- interface of MgSe0.1875Te0.8125 with ZnTe (substrate: ZnTe(001)): ML-HSE06+SOC (remark: this method failed a lab check) conduction band offset of the second layer with respect to the first layer -0.11 eV
- interface of GaAs0.0625Sb0.9375 with Al0.5Ga0.5As0.9375P0.0625 (substrate: AlP(001)): ML-HSE06+SOC (remark: this method failed a lab check) conduction band offset of the second layer with respect to the first layer 0.20 eV
- interface of In0.5625Ga0.4375As0.1875P0.75Sb0.0625 with InAs0.3125P0.6875 (substrate: InP(001)): ML-HSE06+SOC (remark: this method failed a lab check) conduction band offset of the second layer with respect to the first layer -0.16 eV
- interface of In0.1875Ga0.8125As0.1875Sb0.8125 with Al0.625Ga0.375As0.75P0.25 (substrate: InP(001)): ML-HSE06+SOC (remark: this method failed a lab check) conduction band offset of the second layer with respect to the first layer -0.02 eV
- interface of In0.6875Ga0.3125P with Zn0.4375Mg0.5625Se (substrate: GaAs0.625P0.375(001)): ML-HSE06+SOC (remark: this method failed a lab check) conduction band offset of the second layer with respect to the first layer 0.29 eV
- Al0.125Ga0.875As/AlP on GaAs(001): ML-HSE06+SOC (remark: this method failed a lab check) conduction band offset of the second layer with respect to the first layer -0.42 eV
- interface of GaAs0.3125Sb0.6875 with In0.3125Al0.6875As0.875P0.125 (substrate: AlAs0.375Sb0.625(001)): ML-HSE06+SOC (remark: this method failed a lab check) conduction band offset of the second layer with respect to the first layer 0.26 eV
- Al0.0625Ga0.9375As0.5P0.0625Sb0.4375/MgS0.375Te0.625 on GaSb(001): ML-HSE06+SOC (remark: this method failed a lab check) conduction band offset of the second layer with respect to the first layer 0.99 eV
- interface of In0.0625Al0.9375Sb with InAs (substrate: InP0.375Sb0.625(001)): ML-HSE06+SOC (remark: this method failed a lab check) conduction band offset of the second layer with respect to the first layer -1.49 eV
- InAs/In0.6875Al0.3125As on In0.9375Al0.0625As(001): ML-HSE06+SOC (remark: this method failed a lab check) conduction band offset of the second layer with respect to the first layer 0.40 eV
- interface of Si0.4375Ge0.5625 with ZnS0.75Se0.0625Te0.1875 (substrate: GaAs(001)): ML-HSE06+SOC (remark: this method failed a lab check) conduction band offset of the second layer with respect to the first layer 0.21 eV
- interface of AlAs with Si0.59375Ge0.40625 (substrate: Si0.28125Ge0.71875(001)): ML-HSE06+SOC (remark: this method failed a lab check) conduction band offset of the second layer with respect to the first layer -0.22 eV
- interface of GaSb with In0.4375Al0.5Ga0.0625Sb (substrate: GaSb(001)): ML-HSE06+SOC (remark: this method failed a lab check) conduction band offset of the second layer with respect to the first layer 0.36 eV
- interface of Al0.625Ga0.375N with ZnO (substrate: ZnO(0001)): ML-HSE06+SOC (remark: this method failed a lab check) conduction band offset of the second layer with respect to the first layer -1.05 eV
- AlAs0.8125P0.1875/Si0.9375Ge0.0625 on Si0.625Ge0.375(001): ML-HSE06+SOC (remark: this method failed a lab check) conduction band offset of the second layer with respect to the first layer -0.30 eV
- interface of Zn0.1875Cd0.8125Se with AlAs0.5Sb0.5 (substrate: In0.75Al0.25As(001)): ML-HSE06+SOC (remark: this method failed a lab check) conduction band offset of the second layer with respect to the first layer 0.95 eV
- interface of GaAs0.875Sb0.125 with In0.125Ga0.875As0.75P0.25 (substrate: In0.175Ga0.825As(001)): ML-HSE06+SOC (remark: this method failed a lab check) conduction band offset of the second layer with respect to the first layer 0.04 eV
- interface of InAs with In0.4375Al0.5625As0.1875Sb0.8125 (substrate: InAs0.5P0.5(001)): ML-HSE06+SOC (remark: this method failed a lab check) conduction band offset of the second layer with respect to the first layer 1.20 eV
- interface of ZnS0.6875Te0.3125 with Al0.375Ga0.625P (substrate: GaAs(110)): ML-HSE06+SOC (remark: this method failed a lab check) conduction band offset of the second layer with respect to the first layer 0.11 eV
- interface of In0.1875Al0.8125As with In0.25Al0.75P (substrate: GaP(110)): ML-HSE06+SOC (remark: this method failed a lab check) conduction band offset of the second layer with respect to the first layer 0.09 eV
- interface of In0.0625Al0.9375As with GaAs (substrate: GaP(001)): ML-HSE06+SOC (remark: this method failed a lab check) conduction band offset of the second layer with respect to the first layer 0.41 eV
- interface of Al0.6875Ga0.3125As0.5625Sb0.4375 with In0.375Al0.5Ga0.125As (substrate: In0.25Ga0.75As(001)): ML-HSE06+SOC (remark: this method failed a lab check) conduction band offset of the second layer with respect to the first layer -0.32 eV
- Si0.71875Ge0.28125/Si on Si0.25Ge0.75(001): ML-HSE06+SOC (remark: this method failed a lab check) conduction band offset of the second layer with respect to the first layer -0.23 eV
- interface of MgS0.875Se0.0625Te0.0625 with Al0.125Ga0.875As0.625Sb0.375 (substrate: GaAs(001)): ML-HSE06+SOC (remark: this method failed a lab check) conduction band offset of the second layer with respect to the first layer -0.24 eV
- interface of GaSb with In0.8125Al0.1875As0.3125Sb0.6875 (substrate: InAs(001)): ML-HSE06+SOC (remark: this method failed a lab check) conduction band offset of the second layer with respect to the first layer -0.31 eV
- interface of GaAs0.5Sb0.5 with AlAs0.875Sb0.125 (substrate: InP(001)): ML-HSE06+SOC (remark: this method failed a lab check) conduction band offset of the second layer with respect to the first layer 0.13 eV
- interface of GaAs0.8125P0.1875 with In0.375Al0.625As (substrate: GaAs(001)): ML-HSE06+SOC (remark: this method failed a lab check) conduction band offset of the second layer with respect to the first layer 0.12 eV
- interface of In0.0625Ga0.9375N with AlN (substrate: AlN(10−10)): ML-HSE06+SOC (remark: this method failed a lab check) conduction band offset of the second layer with respect to the first layer 1.45 eV
- interface of In0.125Ga0.875As0.625Sb0.375 with In0.125Al0.875As (substrate: InP(001)): ML-HSE06+SOC (remark: this method failed a lab check) conduction band offset of the second layer with respect to the first layer 0.39 eV
- interface of In0.3125Al0.6875P with In0.25Al0.75As (substrate: GaSb(001)): ML-HSE06+SOC (remark: this method failed a lab check) conduction band offset of the second layer with respect to the first layer 0.23 eV
- interface of Al0.5Ga0.5As0.9375P0.0625 with GaAs0.125P0.875 (substrate: Zn0.625Cd0.375Se(001)): ML-HSE06+SOC (remark: this method failed a lab check) conduction band offset of the second layer with respect to the first layer -0.30 eV
- In0.5625Al0.3125Ga0.125P/GaAs0.875P0.125 on GaAs0.6875P0.3125(001): ML-HSE06+SOC (remark: this method failed a lab check) conduction band offset of the second layer with respect to the first layer -0.09 eV